# ML estimates for possibly hypothetical materials (not first-principles results)

Calculations on C11H9BrO4Te [Pc, #7] with ML-r²SCAN + SOC yield a conduction spin splitting of 0 meV. Calculations on Bi2Nb4O13 [Cmc2_1, #36] with ML-r²SCAN + SOC yield a conduction spin splitting of 9 meV. With ML-r²SCAN + SOC, we obtain for Cs4SnO4 [P2_1/c, #14] a conduction spin splitting of 0 meV. Calculations on NaNdO2 [R-3m] with ML-r²SCAN + SOC yield a conduction spin splitting of 0 meV. With ML-r²SCAN + SOC, we obtain for YScO3 [P-1, #2] a conduction spin splitting of 0 meV. Calculations on BaCa2P2 [P-3m1] with ML-r²SCAN + SOC yield a conduction spin splitting of 0 meV. With ML-r²SCAN + SOC, we obtain for Ag2HfTeO6 [Fm-3m, #225] a conduction spin splitting of 0 meV. With ML-r²SCAN + SOC, we obtain for KTh2(AsO4)3 [C2/c, #15] a conduction spin splitting of 0 meV.